Surrogate-model predictions

Q: What does surrogate HSE06 give for interstitial Cr and substitutional Zr on the Hf site side by side in Hf0.5Zr0.5O2 in hafnia's polar orthorhombic form, with Hf and Zr in alternate (001) planes?
A: The binding energy (positive if they attract) (Zr_Hf(0) + Cr_i(+1) → Zr_Hf–Cr_i(+1)) is 0.23 eV.

Q: What does ML-estimated HSE06 give for Cu substituting for Si beside a C_O substitution in alpha-quartz SiO2 (P3221) (remark: shallow levels aren't counted)?
A: The transition level above valence band (-1/-2) is 5.93 eV.